Calculated results with some random noise added

Q: What does approximate HSE06 give for a B–vacancy defect pair (B(Si)–v(Si)) in zinc-blende SiGe (atomically ordered alloy) (remark: B_Si–v_Si can rearrange into a lower defect; B_Si(-1) can rearrange into a lower defect)?
A: The binding energy of the complex (positive means attraction) for (B(Si)–v(Si))⁻² from B(Si)⁻¹ + v(Si)⁻¹ is -0.57 eV.

Q: What does approximate HSE06 give for a Ga–S defect pair (Ga(Ge)–S(Ge)) in diamond-cubic Ge (space group Fd-3m, No. 227)?
A: The binding energy of the complex (positive means attraction) for E_F at the CBM is 0.52 eV.

Q: What does approximate HSE06 give for a Mg–H defect pair (Mg(Zn)–Hᵢ) in zincite (ZnO)?
A: The binding energy of the complex (positive means attraction) for E_F at the VBM is 0.16 eV.

Task: estimate the approximate r2SCAN result for the In–vacancy pair moving on the Zn sublattice in zinc-blende ZnSe (q = -1).
Answer: migration barrier for 3D percolation 1.28 eV

Task: estimate the approximate HSE06 result for a B–B defect pair (B(C)–B(C)) in 4H-SiC.
Answer: binding energy of the complex (positive means attraction) for (B(C)–B(C))⁻¹ from B(C)⁻¹ + B(C)⁰ 0.35 eV

Q: What does approximate HSE06 give for an Y–vacancy defect pair (Y(Al)–v(N)) in w-AlN?
A: The binding energy of the complex (positive means attraction) for (Y(Al)–v(N))⁰ from Y(Al)⁰ + v(N)⁰ is 1.4 eV.

Task: estimate the approximate HSE06 result for Sn on Hf's site in monoclinic HfO2 (space group P21/c).
Answer: (0/-2) level relative to the valence band maximum 4.17 eV

Q: What does approximate HSE06 give for a Ge–N defect pair (Ge(Si)–N(Si)) in Si-I?
A: The (0/-1) level relative to the valence band maximum is 0.82 eV.

Task: estimate the approximate HSE06 result for a Ge–Ge defect pair (Ge(Si)–Ge(Si)) in low quartz (SiO₂).
Answer: binding energy of the complex (positive means attraction) for (Ge(Si)–Ge(Si))⁰ from Ge(Si)⁰ + Ge(Si)⁰ 0.05 eV

Q: What does approximate r2SCAN give for interstitial N diffusion in θ-Al₂O₃ (q = -1)?
A: The ΔE_m ([0 1 0] direction) is 0.77 eV.

Task: estimate the approximate HSE06 result for Al on Zr's site next to La on Hf's site in HfZrO4 (space group Pc) (an ordered alloy).
Answer: binding energy of the complex (positive means attraction) for E_F at midgap 0.05 eV

Q: What does approximate HSE06 give for an As–Si defect pair (As(B)–Si(B)) in cubic BAs (space group F-43m, No. 216)?
A: The (0/-1) level relative to the valence band maximum is 1.47 eV.

Task: estimate the approximate HSE06 result for an Al–O defect pair (Al(Ga)–Oᵢ) in beta-Ga₂O₃.
Answer: (+1/0) level relative to the valence band maximum 1.43 eV

Q: What does approximate HSE06 give for an Al–Ge defect pair (Al(Si)–Ge(Si)) in β-Si₃N₄ (remark: Al_Si–Ge_Si(-3) has rearranged away from the named sites; some electrons of Al_Si–Ge_Si(-3) may be the host's own)?
A: The binding energy of the complex (positive means attraction) for (Al(Si)–Ge(Si))⁻³ from Al(Si)⁻¹ + Ge(Si)⁻² is -0.55 eV.

Task: estimate the approximate r2SCAN result for interstitial Ag diffusion in anatase TiO₂ (q = +2, unpaired electrons: 1).
Answer: migration barrier for 3D percolation 1.23 eV

Task: estimate the approximate HSE06 result for F on N's site next to a vacancy of Ga in wurtzite GaN (space group P63mc).
Answer: binding energy of the complex (positive means attraction) for (F(N)–v(Ga))⁰ from F(N)⁺² + v(Ga)⁻² 3.8 eV

Q: What does approximate HSE06 give for a Hf–O defect pair (Hf(Y)–Oᵢ) in cubic Y₂O₃?
A: The (+2/+1) level relative to the valence band maximum is 0.4 eV.

Q: What does approximate HSE06 give for a F–F defect pair (F(O)–F(O)) in hexagonal GeO₂?
A: The (+2/0) level relative to the valence band maximum is 2.97 eV.

Q: What does approximate HSE06 give for a Hf–F defect pair (Hf(In)–Fᵢ) in InGaZnO₄ (space group P2/m, No. 10) (atomically ordered alloy) (remark: Hf_In–F_i can rearrange into a lower defect; F_i can rearrange into a lower defect)?
A: The binding energy of the complex (positive means attraction) for neutral pair from neutral constituents is 2.72 eV.

Q: What does approximate r2SCAN give for the Zn–vacancy pair moving on the Au sublattice in fcc Au?
A: The migration barrier for 3D percolation is 0.24 eV.

Q: What does approximate HSE06 give for a F–vacancy defect pair (F(O)–v(La)) in rhombohedral perovskite LaAlO₃?
A: The binding energy of the complex (positive means attraction) for (F(O)–v(La))⁺² from F(O)⁺¹ + v(La)⁺¹ is -0.02 eV.

Task: estimate the approximate HSE06 result for a Mg–Si defect pair (Mg(Sc)–Si(Sc)) in cubic Sc₂O₃ (space group Ia-3, No. 206) (remark: the host may rearrange around Mg_Sc(+1)).
Answer: binding energy of the complex (positive means attraction) for (Mg(Sc)–Si(Sc))⁺² from Mg(Sc)⁺¹ + Si(Sc)⁺¹ 0.66 eV

Task: estimate the approximate HSE06 result for interstitial Zn diffusion in monoclinic ZrO₂ (q = 0).
Answer: migration barrier at least along [0 1 0] 2.7 eV

Task: estimate the approximate r2SCAN result for the Mg–vacancy pair moving on the Ta sublattice in WC-type TaN.
Answer: migration energy in the (0 0 1) plane 3.16 eV